# ML estimates for known or invented materials

[ML-r²SCAN] SrCa2LaRu in P4/mmm: Fermi-surface rms average of vF = 4.1 ×10⁵ m/s
[ML-r²SCAN] AgCoSe2 in Pc: Fermi-surface rms average of vF = 1.8 ×10⁵ m/s
[ML-r²SCAN] YNiGe5 in P4/mmm: Fermi-surface rms average of vF = 7.3 ×10⁵ m/s
[ML-r²SCAN] Sr2Ni3GaGe4 in P-4m2: Fermi-surface rms average of vF = 5.6 ×10⁵ m/s